Calculated results with some random noise added

With approximate HSE06, we obtain for Y replacing a Zr atom beside substitutional Mg on the Zr sublattice in monoclinic ZrO2 (P21/c) a binding energy (positive if they attract) (between neutral defects) of 0.77 eV.
Calculations on Be on Ga's site next to a vacancy of Sb in zinc-blende GaSb with approximate HSE06 (remark: v_Sb can rearrange into a lower defect) yield a neutral-state association energy of 0.57 eV.
With approximate HSE06, we obtain for a nearest-neighbor pair of titanium replacing a hafnium atom and a silicon atom occupying a hafnium site in HfSiO4 (I41/amd) a binding energy (positive if they attract) (Si_Hf(0) + Ti_Hf(0) → Si_Hf–Ti_Hf(0)) of 0.37 eV.
With approximate HSE06, we obtain for one N atom in place of a host O atom in the first coordination shell of C at a site normally held by O in β-Ga2O3 a binding energy (positive if they attract) (between neutral defects) of 1.77 eV.